Learned estimates of DFT results for real and hypothetical materials

ML-DFT (r2SCAN) gives CrVHo4S8 in No. 29 a K0 of 83 GPa.
ML-hybrid DFT (HSE06) gives Al2SrS4 in No. 82 a clamped-ion dielectric permittivity ε(∞) of 4.20.
ML-HSE06 with spin–orbit coupling gives the In0.5625Ga0.4375As–In0.3125Al0.6875As0.5625Sb0.4375 heterointerface (substrate: InAs(001)) (remark: this method failed a lab check) a band offset CBM(In0.3125Al0.6875As0.5625Sb0.4375) − CBM(In0.5625Ga0.4375As) of 0.99 eV.
ML-r2SCAN+rVV10 predicts that monolayer HfSe2 on Pt(100) has an unrelaxed separation energy per unit area of 1.46 J/m^2.
ML-DFT (r2SCAN) gives AuLa in No. 221 a bare plasma frequency ωpl of 5.47 eV.
ML-r2SCAN+rVV10 gives Ta81C19 metallic glass (2.800 g/cm3) (remark: a learned potential made the glass) a tensile modulus of 259 GPa.
ML-RPBE predicts that a (105)-oriented surface of PdSrP in No. 109 has a RPBE-calculated adsorption energy E_ads for NH of 0.25 eV.
ML-HSE06 with spin–orbit coupling predicts that the GaAs0.375Sb0.625–In0.25Al0.25Ga0.5Sb heterointerface (substrate: In0.25Ga0.75As(001)) (remark: this method failed a lab check) has a band offset VBM(GaAs0.375Sb0.625) − VBM(In0.25Al0.25Ga0.5Sb) of -0.33 eV.
ML-DFT (r2SCAN) predicts that a (010)-oriented surface of SbOF in No. 14 (from the bulk band edges) has an ionization energy of 6.26 eV.
ML-r2SCAN+rVV10 predicts that a neutral missing Te atom in V2Te9 in No. 15 (Te-rich) has a formation energy of 0.78 eV.
ML-DFT (r2SCAN) gives a (11-26)-oriented surface of MoB3 in No. 166 a vacuum work function of 4.93 eV.
ML-DFT (r2SCAN) gives Sc3CNO in No. 164 a bare plasma frequency ωpl of 1.23 eV.
ML-DFT (r2SCAN) gives Tc6Ru15Rh10W5Au4 in Amm2 a formation energy of -0.13 eV per atom.
ML-DFT (r2SCAN) predicts that Co75Al13Si12 metallic glass (remark: a learned potential made the glass) has a per-atom formation energy of -0.09 eV per atom.
ML-DFT (r2SCAN) gives C9H11N3O2 in No. 9 a clamped-ion permittivity ε∞ computed with the r2SCAN functional of 2.88.
ML-DFT (PBEsol) gives Al2RuAu in No. 118 a bulk resistivity at room temperature of 16.7 micro-ohm cm.